{"formula": "BaPtGe2", "sg": "Cmcm, no. 63", "xc": "ML-r²SCAN", "plasma frequency [eV]": 4.22}
{"formula": "Y2IrAuAl4", "sg": "I4/mmm, no. 139", "xc": "ML-r²SCAN", "plasma frequency [eV]": 3.79}
{"formula": "Y4Mn9Cu3O8", "sg": "P-3m1, no. 164", "xc": "ML-r²SCAN", "plasma frequency [eV]": 1.84}
{"formula": "CeGaBi4Te4Pd6", "sg": "Imm2", "xc": "ML-r²SCAN", "plasma frequency [eV]": 2.35}
{"formula": "Zr3TePd2", "sg": "P4/mmm", "xc": "ML-r²SCAN", "plasma frequency [eV]": 4.06}
{"formula": "DyPdRhAg", "sg": "P1, no. 1", "xc": "ML-r²SCAN", "plasma energy in r2SCAN [eV]": 3.73}
{"formula": "La3Zn4O2", "sg": "C2/m, no. 12", "xc": "ML-r²SCAN", "plasma frequency [eV]": 2.99}
{"formula": "Ca5AuGa4", "sg": "P4/mmm, no. 123", "xc": "ML-r²SCAN", "plasma frequency [eV]": 5.81}